Estimated by a model fitted to DFT

Zn on Ge's site next to interstitial H in diamond-cubic Ge [Fd-3m] was studied in ML-HSE06 hybrid DFT, where its binding energy Eb (Zn(Ge) (q = -2) + H(i) (q = +1) -> (Zn(Ge)–H(i)) (q = -1), energy released on pairing) equals 1.1 eV.
A complex of K at an interstitial site and substitutional Y on the Al site in wurtzite AlN [No. 186] was studied in ML-estimated HSE06 hybrid DFT, where its binding energy Eb (Y(Al) (q = 0) + K(i) (q = +1) -> (Y(Al)–K(i)) (q = +1), energy released on pairing) equals 0.17 eV.
Au on Si's site next to Sn on Si's site in diamond cubic Si [Fd-3m] was studied in estimated HSE06 hybrid DFT, where its binding energy Eb (EF at midgap, energy released on pairing) equals 0.22 eV.
A complex of substitutional Sn on the Zr site and substitutional Si on the Zr site in monoclinic ZrO2 was studied in estimated HSE06 hybrid DFT, where its binding energy Eb (Si(Zr) (q = 0) + Sn(Zr) (q = -2) -> (Si(Zr)–Sn(Zr)) (q = -2), energy released on pairing) equals 0.66 eV.